* AuCo₄Te₈ (F4̄3m): ML-DFT (r2SCAN) plasma frequency 2.61 eV
* Tl₃USn₂S₆ (C2/m), Sn/Tl site exchange, charge: 0: ML-r2SCAN+rVV10 total energy change on exchanging the positions of two nearby atoms 0.52 eV
* amorphous Si47La41Ti12 oxide: ML-hybrid DFT (HSE06) (remark: a learned potential made the glass) predicted gap with tail states 4.95 eV
* RbTlCeF₆ (P312): ML-DFT (r2SCAN) mh 8.1 m_0